Compound & Theory & Remark & Result \\
\hline
non-crystalline Se-Ga-As (9 at.% Ga and 6 at.% As, balance Se) & ML-HSE06 & a learned potential made the glass & predicted gap without tail states 1.96 eV \\
amorphous Sc51Al41Sr8 oxide & ML-HSE06 & a learned potential made the glass & predicted gap with tail states 5.20 eV \\
amorphous As76Ti24 oxide & ML-HSE06 & a learned potential made the glass & predicted gap with tail states 4.30 eV \\
non-crystalline tantalum magnesium silicon titanium oxide (Mg/(Ta+Mg+Si+Ti) = 0.17, Si/(Ta+Mg+Si+Ti) = 0.12, Ti/(Ta+Mg+Si+Ti) = 0.08) & ML-HSE06 & a learned potential made the glass & predicted gap with tail states 4.57 eV \\
amorphous Si79La21 oxynitride with 34% N & ML-HSE06 & a learned potential made the glass & predicted gap with tail states 4.44 eV \\
non-crystalline Te-Ge (14 at.% Ge, balance Te) & ML-HSE06 & a learned potential made the glass & predicted gap without tail states 1.20 eV \\
amorphous Si62Y38 oxynitride with 24% N & ML-r²SCAN & a learned potential made the glass & predicted gap with tail states 3.72 eV \\
amorphous Si72Sr16Ta12 oxide & ML-r²SCAN & a learned potential made the glass & predicted gap with tail states 4.05 eV \\
amorphous Si81La19 oxynitride with 32% N & ML-HSE06 & a learned potential made the glass & predicted gap with tail states 4.48 eV \\
non-crystalline S-As (23 at.% As, balance S) & ML-r2SCAN+D3 & a learned potential made the glass & predicted gap without tail states 2.20 eV \\
non-crystalline YMgSiON (20.2 at.% Y, 12.9 at.% Mg, 9.9 at.% Si, 45.7 at.% O and 11.4 at.% N) & ML-HSE06 & a learned potential made the glass & predicted gap with tail states 3.99 eV \\
non-crystalline SiSrON (22 at.% Si, 20.3 at.% Sr, 44.4 at.% O and 13.3 at.% N) & ML-r²SCAN & a learned potential made the glass & predicted gap with tail states 3.13 eV \\
non-crystalline S-Se-Ge-Si (37 at.% Se, 15 at.% Ge and 4 at.% Si, balance S) & ML-r2SCAN+D3 & a learned potential made the glass & predicted gap without tail states 2.08 eV \\
non-crystalline titanium magnesium tantalum oxide (Mg/(Ti+Mg+Ta) = 0.31, Ta/(Ti+Mg+Ta) = 0.14) & ML-r²SCAN & a learned potential made the glass & predicted gap with tail states 3.06 eV \\
non-crystalline Se-Ge-Ga (25 at.% Ge and 19 at.% Ga, balance Se) & ML-r2SCAN+D3 & a learned potential made the glass & predicted gap without tail states 1.78 eV \\
amorphous Al59Si41 oxynitride with 7% N & ML-r²SCAN & a learned potential made the glass & predicted gap with tail states 3.86 eV \\
non-crystalline S-Sb-Si (21 at.% Sb and 9 at.% Si, balance S) & ML-r2SCAN+D3 & a learned potential made the glass & predicted gap without tail states 1.85 eV \\
non-crystalline Se-S-Sb-Ge (19 at.% S, 9 at.% Sb and 7 at.% Ge, balance Se) & ML-r2SCAN+D3 & a learned potential made the glass & predicted gap without tail states 1.55 eV \\
non-crystalline S-Ge (24 at.% Ge, balance S) & ML-r2SCAN+D3 & a learned potential made the glass & predicted gap without tail states 2.45 eV \\
amorphous Sb20Te36Se44 & ML-r2SCAN+D3 & a learned potential made the glass & predicted gap without tail states 0.97 eV \\
non-crystalline lanthanum silicon aluminum oxide (Si/(La+Si+Al) = 0.43, Al/(La+Si+Al) = 0.13) & ML-r²SCAN & a learned potential made the glass & predicted gap with tail states 4.51 eV \\
non-crystalline silicon aluminum titanium oxide (Al/(Si+Al+Ti) = 0.4, Ti/(Si+Al+Ti) = 0.05) & ML-r²SCAN & a learned potential made the glass & predicted gap with tail states 3.33 eV \\
amorphous Sb61Se39 & ML-r2SCAN+D3 & a learned potential made the glass & predicted gap without tail states 1.07 eV \\
non-crystalline tantalum titanium aluminum oxide (Ti/(Ta+Ti+Al) = 0.29, Al/(Ta+Ti+Al) = 0.26) & ML-HSE06 & a learned potential made the glass & predicted gap with tail states 4.33 eV \\